Formula & Space group & Method & Remark & Result \\
\hline
Nd$_{7}$DySe$_{8}$ & Fm$\bar{3}$m & ML-r2SCAN+rVV10 & 4f levels left out & predicted VBM–CBM gap 0.00 eV \\
a-Ge$_{9}$Si$_{7}$Te$_{84}$ & - & ML-DFT-HSE06 & a learned potential made the glass & predicted bandgap energy with band tails omitted 1.28 eV \\
Na8Li3Nb15Bi15 & P63/mcm & ML-DFT-r2SCAN & - & shear modulus μ 23.6 GPa \\
BaHo$_{2}$Po$_{4}$ & Pnma & ML-r2SCAN+rVV10 & - & effective mass of a hole (m*$_{h}$) 0.40 m₀ \\
Ag$_{4}$MnBi$_{2}$S$_{6}$ & P2$_{1}$/c & ML-r2SCAN and PBEsol+U & - & total (electronic + ionic) dielectric constant 35.5 \\
amorphous Hf0.9Si0.1O2 on InP & - & ML-r2SCAN with hybrid band edges & a learned potential made the glass; this method failed a lab check & conduction-band offset (Hf$_{0.9}$Si$_{0.1}$O$_{2}$ minus InP) 2.80 eV \\
In11Ag3Te8Se8S2 & P-42m & ML-r2SCAN and r2SCAN+rVV10 & - & total (electronic + ionic) dielectric constant 11.6 \\
(010) SmPtGe$_{2}$ surface & Immm & an ML model of the study of adsorption in HSE06+D4 (starting from r2SCAN's structures) & - & HSE06-D4 adsorption energy of CH$_{3}$ 0.33 eV \\
amorphous Be0.8Cd0.2O1 on 4H-SiC & - & ML-r2SCAN with hybrid band edges & a learned potential made the glass; this method failed a lab check & conduction-band offset (Be$_{0.8}$Cd$_{0.2}$O$_{1}$ minus 4H-SiC) -0.10 eV \\
ZrNiCaAl & F$\bar{4}$3m & ML-DFT-r2SCAN & - & compression modulus 81 GPa \\
TaPt$_{3}$ on top of GaAs (001) & - & ML-r2SCAN with HSE06 band edges & this method failed a lab check & electron Schottky barrier 0.65 eV \\
L12 VIr$_{3}$ (111)/tetragonal CsN$_{3}$ (110) interface & - & ML-r2SCAN+rVV10 & this method failed a lab check & separation work 0.37 J m-2 \\
(011) Ag$_{2}$B$_{2}$SeS$_{3}$ surface & C2 & ML-DFT-r2SCAN & - & valence band maximum below the vacuum level 5.65 eV \\
HfZn$_{2}$ on top of BeTe (001) & - & ML-r2SCAN with HSE06 band edges & this method failed a lab check & electron Schottky barrier 1.83 eV \\
Gd$_{5}$Si$_{3}$ on top of GaSb (001) & - & ML-DFT-r2SCAN & - & areal energy density of the interface -0.62 J m-2 \\
Sr$_{3}$Ca$_{4}$Mg$_{2}$Cd$_{3}$O$_{12}$ & Cm & ML-DFT-HSE06 & - & predicted VBM–CBM gap 3.44 eV \\
ErAs on top of ZnS (001) & - & ML-DFT-r2SCAN & - & areal energy density of the interface -0.37 J m-2 \\
MgCo2Cu & P4/mmm & ML-DFT-r2SCAN & - & plasma energy ħω_p 5.53 eV \\
Tl$_{2}$AgBiBr$_{6}$ & P2$_{1}$/c & ML-r2SCAN+rVV10 & - & effective mass of a hole (m*$_{h}$) 0.82 m₀ \\
Lu$_{2}$Cu$_{2}$Si$_{2}$SeO$_{7}$ & P2$_{1}$/c & ML-DFT-r2SCAN & - & total (electronic + ionic) dielectric constant 12.3 \\
(10$\bar{1}$3) Ti$_{4}$Al$_{3}$Fe$_{3}$Co$_{5}$W surface & P$\bar{6}$m2 & ML-DFT-r2SCAN & - & surface formation energy 2.54 J m-2 \\
CuSr2 & P31m & ML-DFT-r2SCAN & - & resistivity ρ at 300 K 20.0 μΩ·cm \\
Cu$_{3}$Bi$_{2}$Sb$_{2}$Pd$_{3}$S$_{4}$ & C2/m & ML-DFT-r2SCAN & - & heat of formation -0.29 eV per atom \\
Mg$_{2}$Si$_{2}$AsP$_{3}$ & C2 & ML-DFT-HSE06 & - & electronic contribution to the dielectric constant 7.80 \\